{"formula": "Zn in Al at 700 K", "xc": "ML-r2SCAN meta-GGA", "Gibbs energy of GB segregation [eV]": -0.16}
{"formula": "Pb in Pt at 750 K", "xc": "ML-r2SCAN meta-GGA", "Gibbs energy of GB segregation [eV]": -0.55}
{"formula": "gold in platinum at 850 K", "xc": "ML-r2SCAN meta-GGA", "Gibbs energy of GB segregation [eV]": -0.14}
{"formula": "barium in hexagonal close-packed cobalt at 650 K", "xc": "ML-r2SCAN meta-GGA", "Gibbs energy of GB segregation [eV]": -2.05}
{"formula": "selenium in ruthenium at 600 K", "xc": "ML-r2SCAN meta-GGA", "Gibbs energy of GB segregation [eV]": -1.23}
{"formula": "tin in palladium at 900 K", "xc": "ML-r2SCAN meta-GGA", "Gibbs energy of GB segregation [eV]": -0.22}
{"formula": "ruthenium in rhodium at 400 K", "xc": "ML-r2SCAN meta-GGA", "Gibbs energy of GB segregation [eV]": -0.11}
{"formula": "Cl in Ta at 550 K", "xc": "ML-r2SCAN meta-GGA", "Gibbs energy of GB segregation [eV]": -1.94}
{"formula": "sulfur in aluminum at 400 K", "xc": "ML-r2SCAN meta-GGA", "Gibbs energy of GB segregation [eV]": -1.10}
{"formula": "beryllium in copper at 700 K", "xc": "ML-r2SCAN meta-GGA", "Gibbs energy of GB segregation [eV]": -0.40}
{"formula": "Nb in Al at 850 K", "xc": "ML-r2SCAN meta-GGA", "Gibbs energy of GB segregation [eV]": -0.36}
{"formula": "rhenium in titanium at 650 K", "xc": "ML-r2SCAN meta-GGA", "Gibbs energy of GB segregation [eV]": -0.44}
{"formula": "antimony in copper at 750 K", "xc": "ML-r2SCAN meta-GGA", "Gibbs energy of GB segregation [eV]": -0.71}
{"formula": "tungsten in aluminum at 800 K", "xc": "ML-r2SCAN meta-GGA", "Gibbs energy of GB segregation [eV]": -0.35}
{"formula": "phosphorus in aluminum at 550 K", "xc": "ML-r2SCAN meta-GGA", "Gibbs energy of GB segregation [eV]": -0.59}
{"formula": "As in Ir at 400 K", "xc": "ML-r2SCAN meta-GGA", "Gibbs energy of GB segregation [eV]": -1.17}